Machine-learning estimates for materials that may not exist

With an ML model of a learned potential, we obtain for a-Si0.64Ta0.29Al0.07O1.144N0.644 a density of 4.32 g/cm³.
With ML-r2SCAN, we obtain for tetragonal K2NaTiOF5 in #79 (300 K) an isotopically pure lattice thermal conductivity of 1.37 W/(m K).
With ML-r2SCAN+rVV10, we obtain for tetragonal Rb2CaBr2Cl2 in #139 a hole mass of 3.9 m_e.
With ML-HSE06, we obtain for monoclinic Li2UFeSnF10 in #8 a predicted band gap of 3.01 eV.
With ML-r2SCAN, we obtain for a neutral N vacancy in orthorhombic In2WN2 in #25 (N-rich limit) a defect formation energy of 2.14 eV.
With ML-r2SCAN+D3, we obtain for amorphous As35Ge8Se31Te26 (remark: a learned potential made the glass) a predicted gap without tail states of 1.33 eV.
With ML-r2SCAN+rVV10, we obtain for amorphous In44Ga26Y16Sn14 oxide (remark: a learned potential made the glass) a Young's modulus of 113 GPa.
With an ML model of a learned potential, we obtain for a-As7Te38Se55 (at.%) a density of 4.88 g/cm³.
With ML-HSE06 with spin–orbit coupling, we obtain for the AlSb–In0.5Ga0.5As0.9375P0.0625 heterointerface on a (110) InP substrate (remark: this method failed a lab check) a hole barrier from the first layer into the second of 0.51 eV.
With ML-r2SCAN, we obtain for a film of SrBi on a-HfO2 (remark: a learned potential made the glass; this method failed a lab check) an effective work function of 3.42 eV.
Calculations on monoclinic YOI in #12 with ML-r2SCAN+rVV10 yield a mean electron mass of 1.47 m_e.
With ML-r2SCAN, we obtain for the (0001) trigonal LiBaScF6 surface in #163 (from the bulk band edges) an ionization energy of 7.93 eV.
With ML-r2SCAN, we obtain for SrTlO2(PO3) in Cm an electronic permittivity of 3.49.
With ML-r2SCAN, we obtain for NaBiOS in Pbcm a mean electron mass of 0.40 m_e.
Calculations on a C substitutional on O in orthorhombic Ag2GeO3 in #19 with ML-r2SCAN with HSE06 band edges (remark: further charges may be stable) yield a transition level above valence band (+1/0) of 0.55 eV.
With ML-r2SCAN, we obtain for tetragonal Sc5NS4 in #139 a bulk modulus of 116 GPa.